# Learned estimates of DFT results (not simulated directly)

We ran ML-HSE06 + SOC on the junction between In0.125Al0.3125Ga0.5625As0.375P0.625 and GaAs1−xPx (x = 0.1875) (substrate: Ge(110)) (remark: this method failed a lab check) and found that its valence band offset Ev(In0.125Al0.3125Ga0.5625As0.375P0.625) − Ev(GaAs0.8125P0.1875) is -0.35 eV.
When Zn3TeO4Cl4 (space group P2/m) is calculated with ML-r²SCAN, the ε∞ (r2SCAN) is 3.51.
We ran ML-HSE on a nitrogen-on-oxygen substitution (N_O) in Ba3Ti2O7 (space group Fmm2) (remark: further charges may be stable) and found that its acceptor level (0/-) above Ev is 1.77 eV.
We ran ML-r2SCAN+rVV10 on TiAl(110) deposited on In2Si2O7(010) (remark: this method failed a lab check) and found that its work of separation is 2.57 J m⁻².